ML-r²SCAN+rVV10 with HSE06 band edges predicts that Fm-3m PbSe(110) on Pm-3m BaSnO3(100) has an electron barrier from BaSnO3 into PbSe of 0.20 eV.
ML-r²SCAN+rVV10 with HSE06 band edges gives InP (111)B with a BaTe (100) overlayer an electron barrier from InP into BaTe of 0.26 eV.